Neural-network predictions for known or invented materials (not first-principles results).

With ML-r2SCAN+rVV10 with HSE06 band edges, we obtain for an yttrium(0001)/Sr-ended orthorhombic perovskite-type strontium hafnate (010) stack an electron barrier of 1.0 eV.